Estimates, from a fitted model

# ML-estimated volume per atom [Å³]
B₂AsH₁₁N₄ is 10.00
Na₃TiS₄ is 22.6
LiLaSe2 is 25.0
K2SrCaN6O12 is 14.04
DySbPd is 22.9
GeCr₂O₄ is 11.15
ScSiCu is 15.67
BaPRu is 23.7
AlH9C3 is 10.14
Pnma AlCrO₃ is 8.93
Cs₃Pd₂Au₃Se₆O₂₆ is 16.66
Cs₂GaV₄H₃O₁₄ is 14.72
C₂ClO is 16.34
Fm-3m Cs2NaScF6 is 17.57
Rb2ZrO3 is 19.69
Na6CdSe4 is 26.0